Estimates from a network trained on simulations for real and hypothetical materials (not first-principles results)

monoclinic Ga$_2$Ag$_2$Se$_3$S (No. 5), magnesium at the gallium position / an ML model of the study of a defect (r²SCAN, against HSE06's band edges, with one trapped carrier's self-interaction removed) (remark: further charges may be stable) / ΔE$_f$ of the defect at midgap under optimal growth conditions for its formation: 0.46 eV
cubic Ag$_3$Ge$_5$P$_6$ (No. 217), fluorine interstitial / an ML model of the study of a defect (r²SCAN, against HSE06's band edges) (remark: further charges may be stable) / ΔE$_f$ of the defect at midgap under optimal growth conditions for its formation: 1.11 eV
orthorhombic SbAsS$_3$ (No. 62), selenium at the arsenic position / an ML model of the study of a defect (r²SCAN+rVV10, against HSE06's band edges) (remark: further charges may be stable) / ΔE$_f$ of the defect at midgap under optimal growth conditions for its formation: 0.70 eV
triclinic SnHf$_3$O$_8$ (No. 2), nitrogen at the oxygen position, in the growth that favours it most / ML-r²SCAN with HSE06 band edges (remark: further charges may be stable) / defect formation enthalpy with the Fermi energy at midgap: 2.76 eV
BiVO4 (I41/amd), N on O's site, in the growth that favours it most / ML-r²SCAN with HSE06 band edges (remark: further charges may be stable) / defect formation enthalpy with the Fermi energy at midgap: 2.82 eV
trigonal Mg$_2$As$_2$O$_7$ (No. 147), arsenic-on-magnesium antisite defect, in the growth that favours it most / ML-r²SCAN with HSE06 band edges (remark: further charges may be stable) / defect formation enthalpy with the Fermi energy at midgap: 1.48 eV
Ca2(Se2O5)(SeO3) (P-1), interstitial H, in the growth that favours it most / ML-r²SCAN with HSE06 band edges (remark: further charges may be stable) / defect formation enthalpy with the Fermi energy at midgap: 0.91 eV
tetragonal MgCaS$_2$ (No. 141), calcium-on-sulfur antisite defect, in the growth that favours it most / ML-r²SCAN+rVV10 with HSE06 band edges (remark: further charges may be stable) / defect formation enthalpy with the Fermi energy at midgap: 2.36 eV
HgZn3Te4 (Pmn21), Bi on Te's site / an ML model of the study of a defect (r²SCAN+rVV10, against HSE06's band edges) (remark: further charges may be stable) / ΔE$_f$ of the defect at midgap under optimal growth conditions for its formation: 1.36 eV
HgCd3Te4 (P-43m), Tm on Te's site, in the growth that favours it most / ML-r²SCAN+rVV10 with HSE06 band edges (remark: further charges may be stable) / defect formation enthalpy with the Fermi energy at midgap: 3.13 eV
monoclinic WSc$_2$O$_6$ (No. 13), lithium at the scandium position / an ML model of the study of a defect (r²SCAN, against HSE06's band edges) (remark: further charges may be stable) / ΔE$_f$ of the defect at midgap under optimal growth conditions for its formation: 1.20 eV
wurtz-kesterite SnCdAg$_2$S$_4$, nitrogen at the sulfur position, in the growth that favours it most / ML-r²SCAN+rVV10 with HSE06 band edges (remark: further charges may be stable) / defect formation enthalpy with the Fermi energy at midgap: 3.70 eV
monoclinic MgSiO$_3$ (No. 14), hydrogen interstitial / an ML model of the study of a defect (r²SCAN, against HSE06's band edges) (remark: further charges may be stable) / ΔE$_f$ of the defect at midgap under optimal growth conditions for its formation: 1.27 eV
monoclinic SnCdCu$_2$SeS$_3$ (No. 8), hydrogen interstitial / an ML model of the study of a defect (r²SCAN, against HSE06's band edges) (remark: further charges may be stable) / ΔE$_f$ of the defect at midgap under optimal growth conditions for its formation: 1.30 eV
orthorhombic AlSbTe$_3$ (No. 62), antimony-on-tellurium antisite defect, in the growth that favours it most / ML-r²SCAN+rVV10 with HSE06 band edges (remark: further charges may be stable) / defect formation enthalpy with the Fermi energy at midgap: 0.58 eV
rhombohedral InBiS$_3$ (No. 160), magnesium at the indium position, in the growth that favours it most / ML-r²SCAN+rVV10 with HSE06 band edges (remark: further charges may be stable) / defect formation enthalpy with the Fermi energy at midgap: 0.28 eV
BaPd2O5 (Pnma), F on O's site, in the growth that favours it most / ML-r²SCAN with HSE06 band edges (remark: further charges may be stable) / defect formation enthalpy with the Fermi energy at midgap: 0.97 eV
tetragonal ScAsO$_4$ (No. 141), promethium at the scandium position, in the growth that favours it most / ML-r²SCAN with HSE06 band edges (remark: further charges may be stable) / defect formation enthalpy with the Fermi energy at midgap: 0.51 eV
orthorhombic NbMg$_2$LaN$_4$ (No. 31), hydrogen interstitial, in the growth that favours it most / ML-r²SCAN with HSE06 band edges (remark: further charges may be stable) / defect formation enthalpy with the Fermi energy at midgap: 0.86 eV
Al4PtO7 (Pmn21), interstitial O, in the growth that favours it most / ML-r²SCAN with HSE06 band edges (remark: further charges may be stable) / defect formation enthalpy with the Fermi energy at midgap: 1.96 eV
monoclinic ordered Sc$_2$Se$_{0.5}$S$_{2.5}$ (No. 8), sulfur-on-scandium antisite defect, in the growth that favours it most / ML-r²SCAN with HSE06 band edges (remark: further charges may be stable) / defect formation enthalpy with the Fermi energy at midgap: 2.20 eV
tetragonal B$_2$AsP (No. 122), magnesium interstitial / an ML model of the study of a defect (r²SCAN, against HSE06's band edges) (remark: further charges may be stable) / ΔE$_f$ of the defect at midgap under optimal growth conditions for its formation: 5.00 eV
orthorhombic Be$_4$PoTe$_3$ (No. 31), hydrogen interstitial / an ML model of the study of a defect (r²SCAN+rVV10, against HSE06's band edges) (remark: further charges may be stable) / ΔE$_f$ of the defect at midgap under optimal growth conditions for its formation: 1.31 eV
rhombohedral NbTa$_3$Li$_4$O$_{12}$ (No. 146), iron at the lithium position, in the growth that favours it most / ML-r²SCAN with HSE06 band edges (remark: further charges may be stable) / defect formation enthalpy with the Fermi energy at midgap: -1.52 eV